According to ML-r²SCAN+rVV10, a film of tetragonal CuMnAs(001) on Pu2C3-type Y<sub>2</sub>C<sub>3</sub>(110) (remark: this method failed a lab check) has an interface separation energy of 2.59 J/m^2.